Fm-3m Ir(111) on P21/m ZrSe3(001) | ML-r²SCAN+rVV10 with HSE06 band edges (remark: this method failed a lab check) | electron barrier 0.11 eV
triclinic Ca4Pd3RhF16 (space group P-1) | ML-PBE0 | estimated band gap 3.43 eV
interface between NbS and AlGaAs2(001) | ML-r²SCAN with HSE06 band edges (remark: this method failed a lab check) | electron barrier 1.00 eV
non-crystalline C5Si95 (ρ = 2.257 g/cm³) | ML-r²SCAN+rVV10 (remark: a learned potential made the glass) | Young's modulus 116 GPa
monoclinic HfSc6Mo2(203) slab (space group C2/m) | ML-r2SCAN meta-GGA | surface energy 1.44 J/m2
SrAg3Hg2GePbF17 (space group I-4m2) | ML-r2SCAN meta-GGA | electronic permittivity by r2SCAN 3.28
monoclinic AlCrSiGe5(11-1) slab (space group C2/c) | ML-r2SCAN meta-GGA | adsorption energy of H by r2SCAN -0.29 eV
orthorhombic TlI3 (space group Pnma), substitutional selenium impurity at the iodine site | ML-r²SCAN+rVV10 with HSE06 band edges (remark: further charges may be stable) | transition level above valence band (0/-1) 0.77 eV
tetragonal Ba4As2Te (space group I-42d) | ML-r²SCAN+rVV10 (remark: without LO-TO splitting) | top optical phonon 143 cm-1
NaTa0.25Sb0.75O3/BaHf0.75Sn0.25O3, pseudomorphic on LaScO3(001) | an ML model of a dielectric-dependent hybrid with spin–orbit coupling (remark: this method failed a lab check) | electron barrier from the first layer into the second 2.86 eV
monoclinic C7H7LiO4 (space group P21/c), substitutional chlorine impurity at the oxygen site | ML-r²SCAN+rVV10 with HSE06 band edges (remark: further charges may be stable) | transition level above valence band (+1/0) 2.41 eV
Pnma Co2Si(100) on Pmn21 Cu3PSe4(010) | ML-r²SCAN+rVV10 with HSE06 band edges (remark: this method failed a lab check) | electron barrier 0.61 eV
TaN(100)/MoSe2 monolayer | ML-r²SCAN+rVV10 with HSE06 band edges (remark: this method failed a lab check) | electron barrier 0.46 eV
non-crystalline Se68Sb32 | ML-r²SCAN+D3 (remark: a learned potential made the glass) | estimated gap without tail states 1.05 eV
amorphous As67Ta33 oxide | ML-r2SCAN meta-GGA (remark: a learned potential made the glass) | formation energy -2.23 eV/atom
non-crystalline S87Se7Ga6 | ML-r²SCAN+rVV10 (remark: a learned potential made the glass) | formation energy -0.01 eV/atom